Predictions of a model fitted to DFT for materials that may not exist (not simulated directly).

Calculations on the (031) face of orthorhombic Ga$_6$AsP$_5$ [C222, #21] with ML-r²SCAN+rVV10 yield an ionization potential of 5.5 eV.
With ML-DFT (r2SCAN), we obtain for the (100) face of monoclinic Se$_3$AsSb [C2/m, #12] an ionization potential of 5.2 eV.
Calculations on the (001) face of monoclinic Sr(OH)$_2$ [P2$_1$/c, #14] with ML-DFT (r2SCAN) yield an ionization potential of 5.0 eV.
With ML-r²SCAN+rVV10, we obtain for the (010) face of orthorhombic AgInSe$_2$ an ionization potential of 5.8 eV.
With ML-DFT (r2SCAN), we obtain for the (010) face of monoclinic MgAlBS$_4$ [Pc, #7] an ionization potential of 6.4 eV.
Calculations on the (121) face of triclinic Li$_{13}$TaIn$_2$O$_{12}$ [P1, #1] with ML-DFT (r2SCAN) yield an ionization potential of 4.8 eV.
Calculations on the (100) face of monoclinic CaNbO$_3$F [P2$_1$/c, #14] with ML-DFT (r2SCAN) yield an ionization potential of 7.2 eV.
Calculations on the ($\bar{1}$11) face of triclinic C$_{10}$H$_{16}$Br$_3$HgN [P$\bar{1}$, #2] with ML-DFT (r2SCAN) yield an ionization potential of 6.3 eV.
Calculations on the (101) face of tetragonal KReO$_4$ [I4$_1$/a, #88] with ML-DFT (r2SCAN) yield an ionization potential of 7.1 eV.
Calculations on the (001) face of tetragonal NaMg$_4$P$_3$ [P4/mmm, #123] with ML-r²SCAN+rVV10 yield an ionization potential of 3.7 eV.
With ML-DFT (r2SCAN), we obtain for the (001) face of tetragonal V$_2$InO$_5$ [I4$_1$/amd, #141] an ionization potential of 4.5 eV.
With ML-r²SCAN+rVV10, we obtain for the (100) face of tetragonal AgInGeTe$_4$ [I$\bar{4}$, #82] an ionization potential of 5.2 eV.